Surrogate-model predictions

TiAl(001) [P4/mmm]/RbNdSe2(10-14) [R-3m] junction | ML-r2SCAN+rVV10 (remark: this method failed a lab check: work of separation) | work of separation 1.51 J/m²
Fm-3m Pb(111) on Fm-3m TiC(100) | ML-r2SCAN+rVV10 | work of separation 1.32 J/m²
P21/c Pd7Se2(001) on Pm-3m KMgH3(100) | ML-r2SCAN+rVV10 (remark: this method failed a lab check: work of separation) | work of separation 1.37 J/m²
Mo2N(001) [I41/amd]/Ca4Sb2O(001) [I4/mmm] junction | ML-r2SCAN+rVV10 (remark: this method failed a lab check: work of separation) | work of separation 1.2 J/m²
HgCdO2(11-1) [C2/m]/K2Se3(010) [Cmc21] junction | ML-r2SCAN+rVV10 | work of separation 0.69 J/m²
NbAu2(10-11) [P6/mmm]/Bi2O2Te(112) [I4/mmm] junction | ML-r2SCAN+rVV10 (remark: this method failed a lab check: work of separation) | work of separation 1.44 J/m²
TbMg(100) [Pm-3m]/SrWO4(001) [I41/a] junction | ML-r2SCAN+rVV10 (remark: this method failed a lab check: work of separation) | work of separation 2.49 J/m²
Sr3V2O8(01-15) [R-3m]/MgMoN2(10-10) [P63/mmc] junction | ML-r2SCAN+rVV10 | work of separation 1.25 J/m²
TaN(10-11) [P-6m2]/ThSe(100) [Fm-3m] junction | ML-r2SCAN+rVV10 | work of separation 2.16 J/m²
Zn(0001) bonded to LiYF4(112) (scheelite type) | ML-r2SCAN+rVV10 (remark: this method failed a lab check: a work of adhesion's change between two substrates) | work of separation 0.27 J/m²
YB12(111) [Fm-3m]/LaPt2(111) [Fd-3m] junction | ML-r2SCAN+rVV10 | work of separation 4.36 J/m²
Ti3O(10-10) [P-31c]/BAs(110) [F-43m] junction | ML-r2SCAN+rVV10 (remark: this method failed a lab check: work of separation) | work of separation 2.66 J/m²
P-6m2 TaN(10-11) on I4/mmm TiAl3(101) | ML-r2SCAN+rVV10 | work of separation 3.36 J/m²
TmAu(110) [Pm-3m]/KDyS2(0001) [R-3m] junction | ML-r2SCAN+rVV10 (remark: this method failed a lab check: work of separation) | work of separation 0.34 J/m²
Ru(0001) on Re-ended ReB2(0001) (rhenium diboride structure) | ML-r2SCAN+rVV10 (remark: this method has passed no lab check, and failed one on pairs that react) | work of separation 5.55 J/m²
I4/mmm TiGa3(112) on Fm-3m YB12(110) | ML-r2SCAN+rVV10 | work of separation 3.03 J/m²
LaZn(110) [Pm-3m]/NbGa3(001) [I4/mmm] junction | ML-r2SCAN+rVV10 | work of separation 2.44 J/m²
Mg(0001) bonded to TiSi2(010) (C54 structure) | ML-r2SCAN+rVV10 (remark: this method has passed no lab check, and failed one on pairs that react) | work of separation 1.74 J/m²
AgInSe2(103) [I-42d]/CuInO2(01-12) [R-3m] junction | ML-r2SCAN+rVV10 | work of separation 0.87 J/m²
ZrTe(11-20) [P-6m2]/InS(010) [Pnnm] junction | ML-r2SCAN+rVV10 (remark: this method failed a lab check: work of separation) | work of separation 1.44 J/m²
YP(100) [Fm-3m]/ZrSi(010) [Cmcm] junction | ML-r2SCAN+rVV10 | work of separation 1.2 J/m²
PtSn(10-11) [P63/mmc]/LaH2(110) [Fm-3m] junction | ML-r2SCAN+rVV10 | work of separation 2.29 J/m²
PtSe2(0001) [P-3m1]/YPd3(111) [Pm-3m] junction | ML-r2SCAN+rVV10 | work of separation 1.55 J/m²
P6/mmm ThNi2(10-10) on P63/mmc Zr(0001) | ML-r2SCAN+rVV10 | work of separation 4.5 J/m²
HfRu(111) [Pm-3m]/Ba2CaWO6(101) [I4/m] junction | ML-r2SCAN+rVV10 (remark: this method failed a lab check: work of separation) | work of separation 1.87 J/m²
NbGa3(112) [I4/mmm]/LiCl(100) [Fm-3m] junction | ML-r2SCAN+rVV10 (remark: this method failed a lab check: work of separation) | work of separation 0.62 J/m²
V3Sb(111) [Pm-3n]/Ni2In3(0001) [P-3m1] junction | ML-r2SCAN+rVV10 | work of separation 2.79 J/m²
Ti3B4(001) [Immm]/Pt3Si(10-1) [C2/m] junction | ML-r2SCAN+rVV10 | work of separation 4.36 J/m²
Sr4As2O(001) [I4/mmm]/InSe(0001) [P63/mmc] junction | ML-r2SCAN+rVV10 | work of separation 0.45 J/m²
LaRh2(111) [Fd-3m]/Pt2B(0001) [P63/mmc] junction | ML-r2SCAN+rVV10 | work of separation 3.31 J/m²
TiSi(210) [Pnma]/LaTe(100) [Fm-3m] junction | ML-r2SCAN+rVV10 | work of separation 1.38 J/m²
Mo2B(101) [I4/mcm]/Ga(100) [Cmce] junction | ML-r2SCAN+rVV10 | work of separation 3.38 J/m²